Estimated by a model fitted to DFT

crystal; method; remark; result
tetragonal copper gallium diselenide (110) covered by orthorhombic indium oxyfluoride (011); ML-estimated r2SCAN+rVV10; -; separation work 0.6 J/m²
I4/mcm TiSb2(110) on P-3m1 ZrS2(0001); ML-estimated r2SCAN+rVV10; this method failed a lab check: work of separation; separation work 0.6 J/m²
Fddd TiGe2(111) on I4/mcm Mo5Si3(100); ML-estimated r2SCAN+rVV10; -; separation work 3.6 J/m²
rhombohedral bismuth(01-12) covered by hcp erbium(0001); ML-estimated r2SCAN+rVV10; -; separation work 2.3 J/m²
orthorhombic KAs(010) covered by cubic scandium trialuminide (110); ML-estimated r2SCAN+rVV10; this method failed a lab check: work of separation; separation work 0.7 J/m²
cubic magnesium ditelluride (100) covered by orthorhombic Pd7Se4(010); ML-estimated r2SCAN+rVV10; this method failed a lab check: work of separation; separation work 1.2 J/m²
rhombohedral NaRhO2(0001) covered by hexagonal molybdenum phosphide (10-10); ML-estimated r2SCAN+rVV10; this method failed a lab check: work of separation; separation work 1.1 J/m²
orthorhombic YGe3(010) covered by Td-TaIrTe4(001); ML-estimated r2SCAN+rVV10; -; separation work 1.4 J/m²
Sr(111) on CoSi2(110) (fluorite structure); ML-estimated r2SCAN+rVV10; this method has passed no lab check, and failed one on pairs that react; ideal work of separation (W_sep) 2.1 J/m²
P63/mmc Hf3Al3C5(0001) on F-43m CdS(110); ML-estimated r2SCAN+rVV10; this method failed a lab check: work of separation; separation work 1.7 J/m²
rhombohedral germanium telluride (11-20) covered by tetragonal dihafnium silicide (101); ML-estimated r2SCAN+rVV10; this method failed a lab check: work of separation; separation work 2 J/m²
cubic cobalt chromite (100) covered by orthorhombic perovskite barium metaplumbate (121); ML-estimated r2SCAN+rVV10; -; separation work 2.1 J/m²